# Predictions of a model fitted to DFT for real and hypothetical materials

At the ML-r²SCAN level, orthorhombic ScNiGa$_{2}$ [Cmmm] shows a G of 63 GPa.
At the ML-HSE06 level, the point defect B$_\text{i}$ in tetragonal VBO$_{4}$ [I4$_{1}$/amd] (remark: further charges may be stable) shows a (+/0) defect level above the top of the valence band of 2.29 eV.
According to an ML model of the study of a defect (r2SCAN, against HSE06's band edges), the point defect Mg$_\text{i}$ in orthorhombic strontium metaniobate [Pnma] (remark: further charges may be stable) has a defect formation enthalpy at mid-gap E$_{F}$ under the growth conditions most favourable to the defect of -2.09 eV.
According to ML-PBE0, TeSe3O [P1] has a predicted band gap of 2.44 eV.